1. Al3Sc (111) on top of Mo-terminated Mo3Si (001): ML-r2SCAN+rVV10 (remark: this method failed a lab check) reversible work per unit area to separate the interface into two free surfaces 3.21 J/m²